1L GaS/ZrSiTe by ML-r2SCAN+rVV10 → ideal work of separation (unrelaxed) 0.24 J m⁻²